According to ML-DFT-r2SCAN, SrAl2Ga (No. 59) has a vib. free energy (100 K) of 28 meV atom⁻¹.
According to ML-r²SCAN+rVV10, a film of AgMg(110) on ScPO4(100) (remark: this method failed a lab check) has a work of adhesion (lesser of the work of separation and twice the metal surface energy) of 0.7 J/m².
According to ML-DFT-HSE06, AgPd(BF4)F2 (P1) has an estimated SOC-corrected minimum direct gap of 2.9 eV.
At the ML-DFT-r2SCAN level, Y8Pt3Se4S (No. 166) shows a D_calc of 7.1 g/cc.